Estimated by a model fitted to DFT

Q: What does estimated r²SCAN give for Sb migration by the interstitial mechanism in AlN (P63mc) (wurtzite, charge +5)?
A: The migration barrier is 3.27 eV.

Q: What does estimated HSE06 give for diffusion of interstitial Co in tetragonal GeO2 (P42/mnm) (rutile, net charge 0)?
A: The migration barrier is 0.26 eV.